Approximate values from a learned model for known or invented materials:

We ran ML-RPBE on Fe₃In₄Se₃Tl₂(011) [Immm, No. 71] and found that its adsorption energy of N by RPBE is 0.82 eV.

We ran an ML model of the study of adsorption in HSE06+D4 (starting from r2SCAN's structures) on AuGaMg(110) [F4̄3m, No. 216] and found that its adsorption energy of OH by HSE06+D4 is -1.24 eV.

We ran ML-DFT (r2SCAN) on the (110) surface of Ti2TaRh5 [Pbam] and found that its adsorption energy of F by r2SCAN is -2.14 eV.

We ran ML-RPBE on AuLuSc₆SiSn₂(112) [P4/mmm, No. 123] and found that its adsorption energy of C by RPBE is 1.35 eV.

We ran ML-DFT (r2SCAN) on the (001) surface of MgZr2Au [P4mm] and found that its adsorption energy of H by r2SCAN is -0.45 eV.

When Pd₃Pt₄V(111) [C2/m, No. 12] is calculated with ML-DFT (r2SCAN), the adsorption energy of H by r2SCAN is -0.67 eV.

When C₃Ta₂Zr(010) [Immm, No. 71] is calculated with ML-RPBE, the adsorption energy of OH by RPBE is -0.63 eV.

We ran an ML model of the study of adsorption in HSE06 (starting from r2SCAN's structures) on Ni₄Pt₈Y(001) [I4/mmm, No. 139] and found that its adsorption energy of O by HSE06 is 0.79 eV.

When Na₂(NH₃)₃BC₃N₃(010) [Cmc2₁, No. 36] is calculated with an ML model of the study of adsorption in HSE06 (starting from r2SCAN+rVV10's structures), the adsorption energy of O by HSE06 is 2.44 eV.

When the (100) surface of BaAg4O4 [P4/nbm] is calculated with ML-DFT (r2SCAN), the adsorption energy of F by r2SCAN is 0.54 eV.

When Al₃FeO₈Sr₂(010) [P2₁, No. 4] is calculated with an ML model of the study of adsorption in HSE06+D4 (starting from r2SCAN's structures), the adsorption energy of H by HSE06+D4 is -0.66 eV.

When Fe₂MoTi(001) [Amm2, No. 38] is calculated with ML-RPBE, the adsorption energy of O by RPBE is -1.85 eV.